Task: estimate the ML model of a learned potential result for amorphous Ge82Sr18 oxide.
Answer: density 3.65 g/cm³

Task: estimate the ML-r2SCAN with HSE06 band edges result for the NiAl–AlGaAs2(001) interface (remark: this method failed a lab check).
Answer: electron barrier 0.87 eV

Task: estimate the ML-DFT-r2SCAN result for La4Si2Ni3Bi2 (space group Amm2).
Answer: shear modulus 30.9 GPa

Q: What does ML-DFT-r2SCAN give for a Mg3ReH7(120) slab (space group P212121, no. 19)?
A: The ionization energy is 4.31 eV.

Q: What does ML-r2SCAN+rVV10 give for monolayer MoTe2 on Ni(111)?
A: The unrelaxed work of separation is 1.37 J/m².

Task: estimate the ML-DFT-r2SCAN result for RuY on an amorphous SiO2 substrate (remark: a learned potential made the glass).
Answer: unrelaxed work of separation 2.14 J/m²

Task: estimate the ML-DFT-r2SCAN result for La2AuAs (space group Cmcm, no. 63) (remark: without LO-TO splitting).
Answer: top optical phonon 157 cm-1

Q: What does ML-DFT-r2SCAN give for amorphous SiO2/HfO2 with an oxide layer of 75% Ba and 25% Na (remark: a learned potential made the glass; this method failed a lab check; the HfO2 is largely crystalline)?
A: The threshold shift is -1.452 V.

Q: What does ML-DFT-r2SCAN give for cobalt-iron-boron glass (84 at.% Co, 10 at.% Fe and 6 at.% B) (remark: a learned potential made the glass)?
A: The formation energy is 0.08 eV/atom.

Task: estimate the ML-DFT-r2SCAN result for MnGe2Se4 (space group Cc).
Answer: hole mass 1.58 m_e

Q: What does ML-r2SCAN+U give for Sr2La2Mn2NiSnO10 (space group P1, no. 1)?
A: The predicted band gap is 1.73 eV.

Task: estimate the ML-r2SCAN+rVV10 result for an InZnBi2(001) slab (space group P-4m2, no. 115).
Answer: surface energy 0.42 J/m2